Machine-learning estimates, not calculations

## Ni2B (211) (I4/mcm)/YSi (001) (Cmcm)
estimated r2SCAN+rVV10 results
work per unit area to separate the interface into two free surfaces: 3.05 J m-2

## TiC (100) (Fm-3m)/AlB2 (10-12) (P6/mmm)
estimated r2SCAN+rVV10 results
work per unit area to separate the interface into two free surfaces: 3.17 J m-2

## Ca (111) bonded to Ta2C (01−12) (anti-CdI2 type)
estimated r2SCAN+rVV10 results
remark: this method has passed no lab check, and failed one on pairs that react
reversible work per unit area to separate the interface into two free surfaces: 2.23 J m-2

## Mo3Te4 (01-12) (R-3)/Ni2In3 (01-11) (P-3m1)
estimated r2SCAN+rVV10 results
work per unit area to separate the interface into two free surfaces: 0.83 J m-2

## V2GaC (10-10) (P6_3/mmc)/Na (100) (Im-3m)
estimated r2SCAN+rVV10 results
work per unit area to separate the interface into two free surfaces: 0.9 J m-2

## I4/mmm HfH2(101) on P63/mmc V2GaC(0001)
estimated r2SCAN+rVV10 results
work per unit area to separate the interface into two free surfaces: 3.54 J m-2

## Ni3Si (111) (Pm-3m)/BaF2 (110) (Fm-3m)
estimated r2SCAN+rVV10 results
remark: this method failed a lab check: work of separation
work per unit area to separate the interface into two free surfaces: 0.47 J m-2

## Pt (110) (Fm-3m)/Bi12SiO20 (110) (I23)
estimated r2SCAN+rVV10 results
remark: this method failed a lab check: work of separation
work per unit area to separate the interface into two free surfaces: 1.54 J m-2

## YH2 (111) (Fm-3m)/MnPt (101) (P4/mmm)
estimated r2SCAN+rVV10 results
work per unit area to separate the interface into two free surfaces: 2.19 J m-2

## PdSe2 (001) (Pbca)/LaCuO2 (01-12) (R-3m)
estimated r2SCAN+rVV10 results
work per unit area to separate the interface into two free surfaces: 0.59 J m-2

## TaIrTe4 (001) (Pmn2_1)/Hf3AlN (001) (Cmcm)
estimated r2SCAN+rVV10 results
work per unit area to separate the interface into two free surfaces: 1.5 J m-2

## Os (10-10) (P6_3/mmc)/ZrSi2 (001) (Cmcm)
estimated r2SCAN+rVV10 results
work per unit area to separate the interface into two free surfaces: 4.43 J m-2